README: all listed values are machine-learned estimates of what the stated method would give and should not be cited as calculations or measurements. Some random noise has been added.

Evaluating the work of adhesion (energy per area to part the interface into relaxed surfaces, leaving the impurity where the energy is lower) for Ag(001) on HfC(001) (rock salt structure) with 1.1e15 N atoms per square centimetre trapped beneath the film (remark: not checked against measurements) with surrogate r²SCAN gives 0.9 J/m2.
Applied to Cr(110) on Si3N4(10-10) (β-silicon nitride structure) with Zr impurities at 1.1e15 cm⁻² between them (remark: not checked against measurements), surrogate r²SCAN gives the relaxed interfacial work of separation as 3.00 J/m2.
At the surrogate r²SCAN level, the relaxed separation work (lower of the values for leaving the impurity on the film or on the substrate) for Sn(100)/LaGaO3(120) (orthorhombic perovskite structure) with an amount of S equivalent to 0.38 ML between film and substrate (remark: not checked against measurements) is 0.6 J/m2.
The film-substrate work of separation (including relaxation, with the impurity remaining on the surface where it is more stable) for ZrO2(-111) (baddeleyite structure) covered first with a sheet density of 6.8e14 F atoms per cm² and then with Ir(111) (remark: not checked against measurements), according to surrogate r²SCAN, is 1.6 J/m2.
The surrogate r²SCAN+rVV10 data give the relaxed separation energy per unit area for B-terminated NbB2(0001) (aluminium diboride structure) coated with Cd(0001), with 5.2e14 atoms/cm² of S at the boundary (remark: this method has passed no lab check, and failed one on pairs that react) as about 1.17 J/m2.
Estimated relaxed work of separation (impurity left on the energetically preferred surface) for Sn(100) on AlF3(01-12) (rhombohedral trifluoride structure) with an amount of Mg equivalent to 1.10 ML where the two meet (remark: this method failed a lab check: a work of adhesion's change between two substrates) (surrogate r²SCAN+rVV10): about 0.64 J/m2.
When Pd(111) on PtCoO2(01-12) (delafossite structure) with S impurities at 9.7e14 cm⁻² trapped beneath the film (remark: not checked against measurements) is treated with surrogate r²SCAN, the interfacial work of separation is 0.6 J/m2.
Result for NiAl(110) on Ti2N(110) (anti-rutile structure) with 1.6 atoms of Cl per square nanometre trapped beneath the film (remark: this method has passed no lab check, and failed one on pairs that react), surrogate r²SCAN+rVV10 level, separation energy per unit area (after relaxation, impurity kept on the side that minimizes the energy): about 1.7 J/m2.
In the case of BaSO4(100) (baryte structure) covered first with S at 0.53 monolayer coverage and then with Au(111) (remark: this method failed a lab check: a work of adhesion's change between two substrates), the impurity-modified work of separation from surrogate r²SCAN+rVV10 is 0.2 J/m2.
Within the surrogate r²SCAN+rVV10 approximation, the relaxed separation work (lower of the values for leaving the impurity on the film or on the substrate) for a film of Cu3Au(111) on MgO(001) (rock salt structure) with 0.12 ML of C at the interface (remark: this method failed a lab check: a work of adhesion's change between two substrates) takes the value 0.7 J/m2.
For Bi(0001) deposited over 5.8e14 atoms/cm² of O on ThO2(111) (fluorite structure) (remark: not checked against measurements), surrogate r²SCAN gives the film-substrate work of separation (including relaxation, with the impurity remaining on the surface where it is more stable) as 0.70 J/m2.
For RuAl(110) bonded to ScB2(10-11) (aluminium diboride structure) with N at a coverage of 0.36 ML in between (remark: this method has passed no lab check, and failed one on pairs that react), surrogate r²SCAN+rVV10 gives the relaxed film-substrate work of separation as 2.95 J/m2.
The predicted relaxed separation work for the Fe(110)/WO3(001) (monoclinic tungsten trioxide structure) interface with a sheet density of 1.3e15 O atoms per cm² (remark: this method failed a lab check: a work of adhesion's change between two substrates), using surrogate r²SCAN+rVV10, is 0.4 J/m2.
[surrogate r²SCAN] The relaxed work of separation (cost per unit area of detaching the film, with the impurity on the more favourable face) for Pt(001)/SrF2(111) (fluorite structure) with 1.7e14 H atoms per square centimetre between film and substrate (remark: not checked against measurements) is about 0.00 J/m2.
The surrogate r²SCAN+rVV10 functional places the relaxed separation energy per unit area for the Cr(110)/TiSi-terminated Ti5Si3(10-11) (Mn5Si3 structure) stack with N at 13.9 atoms per nm² between the layers (remark: this method has passed no lab check, and failed one on pairs that react) at about 2.9 J/m2.
The predicted relaxed separation work for the NiAl(110)/Ni2Si(210) (Co2Si structure) junction incorporating Cl at a dose of 8.1e14 cm^-2 (remark: this method has passed no lab check, and failed one on pairs that react), using surrogate r²SCAN+rVV10, is 0.8 J/m2.
